Estimates from a network trained on simulations for materials that may not exist (not calculations).

When Rh(001) on a rock salt-type KCl(001) substrate is calculated with ML-r2SCAN+rVV10 with HSE06 band edges, the Schottky barrier to the conduction band is 2.6 eV.

We ran ML-r2SCAN+rVV10 with HSE06 band edges on Cr(110) on a lithium niobate-type LiNbO3(11−20) substrate and found that its Schottky barrier to the conduction band is 0.7 eV.

When Cr(110) on KBr(001) (rock salt structure) is calculated with ML-r2SCAN+rVV10 with HSE06 band edges, the Schottky barrier to the conduction band is 1.4 eV.

We ran ML-r2SCAN+rVV10 with HSE06 band edges on Fe(110) on a baryte-type BaSO4(100) substrate and found that its Schottky barrier to the conduction band is 3.0 eV.

When Pd(001) on ZnF2(100) (rutile structure) is calculated with ML-r2SCAN+rVV10 with HSE06 band edges, the Schottky barrier to the conduction band is 1.9 eV.

We ran ML-r2SCAN+rVV10 with HSE06 band edges on Zn(0001) on a rock salt-type BaO(001) substrate and found that its Schottky barrier to the conduction band is 1.2 eV.

We ran ML-r2SCAN+rVV10 with HSE06 band edges on Ni(111) on an antifluorite-type Na2O(111) substrate and found that its Schottky barrier to the conduction band is 2.5 eV.

We ran ML-r2SCAN+rVV10 with HSE06 band edges on Ag(111) on BaO(001) (rock salt structure) and found that its Schottky barrier to the conduction band is 2.1 eV.

We ran ML-r2SCAN+rVV10 with HSE06 band edges on In(101) on a Pb-ended tetragonal perovskite-type PbTiO3(100) substrate and found that its Schottky barrier to the conduction band is 1.1 eV.

We ran ML-r2SCAN+rVV10 with HSE06 band edges on Cu(111) on an orthorhombic perovskite-type CaSnO3(001) substrate and found that its Schottky barrier to the conduction band is 0.8 eV.

When In(101) on a GeO2(0001) (quartz type) substrate is calculated with ML-r2SCAN+rVV10 with HSE06 band edges, the Schottky barrier to the conduction band is 0.2 eV.

We ran ML-r2SCAN+rVV10 with HSE06 band edges on TiN(001) on a molybdite-type MoO3(100) substrate and found that its Schottky barrier to the conduction band is 0.4 eV.

We ran ML-r2SCAN+rVV10 with HSE06 band edges on Ti(0001) on a zircon-type YVO4(100) substrate and found that its Schottky barrier to the conduction band is 0.4 eV.

We ran ML-r2SCAN+rVV10 with HSE06 band edges on Ni(001) on an ilmenite-type ZnTiO3(0001) substrate and found that its Schottky barrier to the conduction band is 1.8 eV.

We ran ML-r2SCAN+rVV10 with HSE06 band edges on Mo(110) on a rock salt-type ScN(001) substrate and found that its Schottky barrier to the conduction band is -0.3 eV.

We ran ML-r2SCAN+rVV10 with HSE06 band edges on CuAu(101) on a Ca-ended orthorhombic perovskite-type CaZrO3(010) substrate and found that its Schottky barrier to the conduction band is 2.5 eV.

We ran ML-r2SCAN+rVV10 with HSE06 band edges on Ir(111) on an orthorhombic perovskite-type SrSnO3(001) substrate and found that its Schottky barrier to the conduction band is 0.7 eV.

We ran ML-r2SCAN+rVV10 with HSE06 band edges on Y(0001) on a fluorite-type CeO2(111) substrate and found that its Schottky barrier to the conduction band is 0.7 eV.

We ran ML-r2SCAN+rVV10 with HSE06 band edges on CuZn(110) on a fluorite-type ThO2(111) substrate and found that its Schottky barrier to the conduction band is 2.7 eV.

When Rh(001) on a spinel-type MgAl2O4(001) substrate is calculated with ML-r2SCAN+rVV10 with HSE06 band edges, the Schottky barrier to the conduction band is 3.6 eV.

We ran ML-r2SCAN+rVV10 with HSE06 band edges on TiN(001) on LiCl(110) (rock salt structure) and found that its Schottky barrier to the conduction band is 2.6 eV.

When Ir(001) on a rock salt-type LiCl(001) substrate is calculated with ML-r2SCAN+rVV10 with HSE06 band edges, the Schottky barrier to the conduction band is 4.2 eV.

We ran ML-r2SCAN+rVV10 with HSE06 band edges on Hf(0001) on a TiO2(100) (rutile type) substrate and found that its Schottky barrier to the conduction band is 0.3 eV.

When Ni(111) on a SrO-ended cubic perovskite-type SrTiO3(001) substrate is calculated with ML-r2SCAN+rVV10 with HSE06 band edges, the Schottky barrier to the conduction band is 1.0 eV.

We ran ML-r2SCAN+rVV10 with HSE06 band edges on Zn(0001) on a TiO2-ended cubic perovskite-type SrTiO3(001) substrate and found that its Schottky barrier to the conduction band is 0.2 eV.

We ran ML-r2SCAN+rVV10 with HSE06 band edges on Pd(111) on a wurtzite-type GaN(10−10) substrate and found that its Schottky barrier to the conduction band is 1.8 eV.

We ran ML-r2SCAN+rVV10 with HSE06 band edges on Cu3Au(111) on a Zr-ended orthorhombic perovskite-type CaZrO3(010) substrate and found that its Schottky barrier to the conduction band is 2.4 eV.

We ran ML-r2SCAN+rVV10 with HSE06 band edges on Bi(0001) on an ilmenite-type MgTiO3(10−14) substrate and found that its Schottky barrier to the conduction band is 1.2 eV.

We ran ML-r2SCAN+rVV10 with HSE06 band edges on In(101) on a rock salt-type KBr(110) substrate and found that its Schottky barrier to the conduction band is 2.2 eV.

When Ni(001) on an orthorhombic perovskite-type NaTaO3(120) substrate is calculated with ML-r2SCAN+rVV10 with HSE06 band edges, the Schottky barrier to the conduction band is 0.4 eV.

When Cu3Au(111) on HfO2(110) (polar orthorhombic hafnia structure) is calculated with ML-r2SCAN+rVV10 with HSE06 band edges, the Schottky barrier to the conduction band is 2.9 eV.

When Bi(0001) on a SiO2(001) (α-cristobalite type) substrate is calculated with ML-r2SCAN+rVV10 with HSE06 band edges, the Schottky barrier to the conduction band is 3.0 eV.